Formula & Symmetry & Case & Method & Surface formation energy [J/m^2] \\
\hline
NaZnPS4 & I-4 & (301) surface & ML-r²SCAN+rVV10 & 0.40 \\